Please note that all values here are machine-learned estimates of the indicated method's results, not actual calculations or measurements. Some random noise has been added.

Surrogate r2SCAN+rVV10 puts the work of separation (relaxed separated slabs minus the joined interface, per unit area, with the impurity on its preferred side) for Ag(111) on rhenium diboride-type ReB2(11-20) with 11.4 O atoms per square nanometre trapped beneath the film (remark: this method has passed no lab check, and failed one on pairs that react) at 1.3 J/m².
With the surrogate r2SCAN+rVV10 functional, the work of separation after relaxation for the Ru(0001)/PbO(001) (litharge structure) stack with Si at a dose of 8.4e14 cm^-2 between the layers (remark: this method failed a lab check: a work of adhesion's change between two substrates) works out to about 0.5 J/m2.
Method: surrogate r2SCAN+rVV10; property: work of adhesion (energy per area to part the interface into relaxed surfaces, leaving the impurity where the energy is lower); structure: the Cd(0001)/V-ended cubic perovskite-type SrVO3(001) stack with F at 4.1 atoms per nm² between the layers (remark: this method has passed no lab check, and failed one on pairs that react); value: 0.6 J/m².
When Sn(100) on rock salt-type TiN(001) with C at 0.40 monolayer coverage trapped beneath the film (remark: this method has passed no lab check, and failed one on pairs that react) is treated with surrogate r2SCAN+rVV10, the separation energy per unit area (after relaxation, impurity kept on the side that minimizes the energy) is 1.0 J/m².
Based on surrogate r2SCAN+rVV10, the work of separation after relaxation for Ag(001) in contact with baddeleyite-type ZrO2(-111) across an interface containing B at 11.3 atoms per nm² (remark: this method failed a lab check: a work of adhesion's change between two substrates) is estimated at about 1.37 J/m2.
Entry for an overlayer of NiAl(110) on anti-rutile-type Ti2N(110) with Cl impurities at 4.8e14 cm⁻² at the buried interface (remark: this method has passed no lab check, and failed one on pairs that react): surrogate r2SCAN+rVV10 work of separation (relaxed, with the impurity staying on whichever surface gives the lower energy) = 0.4 J/m2.
The table lists the surrogate r2SCAN relaxed interfacial work of separation for the Rh(111)-on-rock salt-type LiF(110) interface carrying 3.8 H atoms per square nanometre (remark: not checked against measurements) as 0.34 J/m².
For a system consisting of a layer of NiAl(110) on a substrate of FeB-type TiB(101) with Al at a coverage of 0.17 ML sandwiched between them (remark: this method has passed no lab check, and failed one on pairs that react), the surrogate r2SCAN+rVV10 relaxed film-substrate work of separation is 2.80 J/m2.
The short answer is that the surrogate r2SCAN film-substrate work of separation (including relaxation, with the impurity remaining on the surface where it is more stable) for an interface holding 9.9 Si atoms per square nanometre between Au(111) and Ta-ended ε-Fe2N-type Ta2N(10-11) (remark: not checked against measurements) is 1.4 J/m².
Applied to the interface between Cu(111) and tugarinovite-type MoO2(-101) containing P impurities at 1.2e15 cm⁻² (remark: not checked against measurements), surrogate r2SCAN gives the relaxed adhesion energy (work per area to split the interface, minimized over which surface keeps the impurity) as about 0.2 J/m2.
In the surrogate r2SCAN+rVV10 description of Na2O(111) (antifluorite structure) covered first with a sheet density of 4.8e14 N atoms per cm² and then with Cr(110) (remark: this method failed a lab check: a work of adhesion's change between two substrates), the relaxed work of separation (cost per unit area of detaching the film, with the impurity on the more favourable face) is 0.53 J/m².
Q: What is the surrogate r2SCAN relaxed work of separation for a layer of Re(0001) on a substrate of tetragonal zirconia-type HfO2(101) with 6.7 B atoms per square nanometre sandwiched between them (remark: not checked against measurements)? A: 1.3 J/m².
Next is the Cu(001)/V-ended 211 MAX-type V2AlC(0001) interface with Cl at an areal density of 4.0 nm^-2 (remark: this method has passed no lab check, and failed one on pairs that react), where surrogate r2SCAN+rVV10 puts the relaxed adhesion energy (work per area to split the interface, minimized over which surface keeps the impurity) at 0.99 J/m².
Next is the Cd(0001)/B-ended ZrB2(0001) (aluminium diboride structure) boundary decorated with an amount of N equivalent to 1/3 ML (remark: not checked against measurements), where surrogate r2SCAN puts the work of adhesion (energy per area to part the interface into relaxed surfaces, leaving the impurity where the energy is lower) at about 0.72 J/m2.
Surrogate r2SCAN | Cu(111) on RhSi(001) (FeSi structure) with Ti at a dose of 1.0e15 cm^-2 between them (remark: not checked against measurements) | work of separation (relaxed, with the impurity staying on whichever surface gives the lower energy) | 2.78 J/m2
This section concerns Ag(111) in contact with Ti2N(101) (anti-rutile structure) across an interface containing F at 0.33 monolayer coverage (remark: not checked against measurements), whose work of separation after relaxation in surrogate r2SCAN is about 0.73 J/m2.
